Estimates from a network trained on simulations (not simulated directly)

Task: estimate the ML-r²SCAN result for AlLiGe3N8 (P-1).
Answer: zero-point energy 93 meV per atom

Q: What does ML-r²SCAN give for NiMo3Ge4 (Imma)?
A: The speed of longitudinal sound waves is 6.0 km s⁻¹.

Task: estimate the ML-r²SCAN+rVV10 result for a titanium nitride (001) coating on indium tantalate (010) (wolframite structure) (remark: this method failed a lab check).
Answer: contact angle (CA) 94 °

Q: What does ML-r²SCAN give for ScMnCuSi2 (I-4m2)?
A: The L* is 75.

Task: estimate the ML-r²SCAN result for V3Nb9Se8S2O6 (R-3m).
Answer: bulk modulus B 93 GPa

Q: What does ML-r²SCAN+U give for Zn2FeTa2O8 (C2/c)?
A: The vibrational Helmholtz energy A_vib at 600 K is -55 meV per atom.

Q: What does ML-r²SCAN give for a neutral vacancy on the ruthenium sublattice in ZnRuNiZr (P3m1) (ruthenium-rich environment)?
A: The ΔM_tot is 0.0 μ_B.

Task: estimate the ML-r²SCAN result for Ti2Hf3CO5 (C2/c).
Answer: absorptive part of the interband relative permittivity at 1.5 eV 14

Task: estimate the ML-r²SCAN+SOC result for Ba5B4Te4S7 (Imm2).
Answer: hole-band spin splitting 0.2 meV

Q: What does ML-r²SCAN+rVV10 and r²SCAN give for Hg2CdCs4Te7 (P63/mcm)?
A: The effective mass of the electron polaron is 0.6 m_0.

Q: What does ML-r²SCAN+rVV10 give for a triiron aluminide (111) (Fm-3m)/tungsten carbide (10-11) (P-6m2) stack?
A: The contact potential difference is -0.4 eV.

Q: What does ML-r²SCAN give for La2Mg8Ni3Ir7 (P6/mmm)?
A: The saturation magnetization is 0.02 T.

Q: What does ML-r²SCAN give for CuRhNb4 (Cmmm)?
A: The absorptive part ε_2 of the interband dielectric function averaged from 800 to 2500 nm is 60.

Task: estimate the ML-r²SCAN result for Hg3O2F2 (I213).
Answer: highest longitudinal piezoelectric constant e 0.1 C/m2

Task: estimate the ML-r²SCAN result for Y2HfRhAl3Ga2 (Amm2).
Answer: intensity reflection coefficient at 550 nm 51 %

Task: estimate the ML-r²SCAN shifted to the HSE06 gap result for sodium tetrafluoroborate (NaBF4) (P3121).
Answer: zero-frequency electronic refractive index 1.37